These calculated values have been blurred a little, so none is exact

| compound | symmetry | system | functional | remark | result |
|---|---|---|---|---|---|
| tetragonal SrTiO3 | - | substitutional sodium on the strontium sublattice beside aluminum substituting for titanium | approximate HSE06 | sensitive to the host's soft mode; the perfect host can distort, which the reference lacks | energy lowering upon pairing, Al_Ti(-1) + Na_Sr(-1) → Al_Ti–Na_Sr(-2) 0 eV |
| α-SnO | P4/nmm | nearest-neighbour configuration of N occupying one O site and a single F atom replacing O | approximate HSE06 | - | binding energy associated with F_O(+1) + N_O(-1) → F_O–N_O(0) 0.5 eV |
| ZnTe | F-43m | In(Zn) diffusing via V(Zn) [-1], zinc-blende | approximate HSE06 | - | migration barrier (in all three dimensions) 1.18 eV |
| baddeleyite (ZrO2) | - | substitutional Ca on the Zr sublattice paired with Cl replacing an O atom | approximate HSE06 | - | energy gain upon Ca_Zr(-2) + Cl_O(0) → Ca_Zr–Cl_O(-2) 0.91 eV |
| baddeleyite-type HfO2 | - | C on O's site next to W on Hf's site | approximate HSE06 | C_O–W_Hf can rearrange into a lower defect | E(-2/-3) − E_VBM 5.4 eV |
| wurtzite GaN | - | Ti on interstitial sites, q = +2, unpaired electrons: 2 | approximate HSE06 | If the spin changes on the way, to 0 unpaired electrons, the barrier in r2SCAN could be as low as 1.26 eV; If the spin changes on the way, to 0 unpaired electrons, the barrier in HSE06 could be as low as 1.52 eV | migration barrier (within the (0 0 1) plane) 2.12 eV |
| zinc-blende CdTe | - | 1NN complex of a vacant Cd site with substitutional As on the Te site | approximate HSE06 | As_Te–v_Cd can rearrange into a lower defect | defect-pair binding energy for As_Te(-1) + v_Cd(-1) → As_Te–v_Cd(-2) -0.02 eV |
| bixbyite In2O3 | Ia-3 | Ti substituting for In directly beside substitutional C on the O site | approximate HSE06 | the host may rearrange around C_O–Ti_In(+5); C_O–Ti_In(+5) may not be converged; the host may rearrange around C_O(+4) | complex binding energy, C_O(+4) + Ti_In(+1) → C_O–Ti_In(+5) -0.54 eV |